Machine-learning estimates, not calculations

When the (Si_{O}–Li_{i}) defect complex in o-hafnium oxide [#29] is calculated with ML-HSE06, the E_bind (Si_{O}^{••••} + Li_{i}^{•} -> (Si_{O}-Li_{i})^{•••••}, positive means attraction) is -0.13 eV.

When Ti on Si's site next to interstitial C in 4H-SiC [P63mc] is calculated with surrogate HSE06 (remark: shallow levels aren't counted), the E(2−/−) - E_VBM is 2.74 eV.